Approximate values from a learned model for possibly hypothetical materials (not calculations):

## Dy2O3 (dysprosium sesquioxide) in #12, point defect Al(O), in the growth that favours it most
ML-r2SCAN with HSE06 band edges results
remark: further charges may be stable
defect formation energy at mid-gap: 1.8 eV

## Mg3HgTe4 in #115, point defect Hg(Mg), in the growth that favours it most
ML-r2SCAN+rVV10 with HSE06 band edges results
remark: further charges may be stable
defect formation energy at mid-gap: 0.0 eV

## Be4Te3Se in #115, point defect Al(Be), in the growth that favours it most
ML-r2SCAN with HSE06 band edges results
remark: further charges may be stable
defect formation energy at mid-gap: 0.6 eV

## MgCd3S4 in #215, point defect Ag(Mg)
an ML model of the study of a defect (r2SCAN+rVV10, against HSE06's band edges, with one trapped carrier's self-interaction removed) results
remark: further charges may be stable
defect formation energy at mid-gap under the most favorable growth conditions: 0.7 eV